# Output of a DFT surrogate for real and hypothetical materials

compound & theory & remark & valence-band offset (first layer minus the second layer) [eV] \\
\hline
Ge$_{0.90625}$Si$_{0.09375}$/In$_{0.25}$Ga$_{0.75}$As$_{0.4375}$P$_{0.5625}$ heterojunction on a (001) Si$_{0.25}$Ge$_{0.75}$ substrate & ML-HSE06 with spin–orbit coupling & this method failed a lab check & 0.7 \\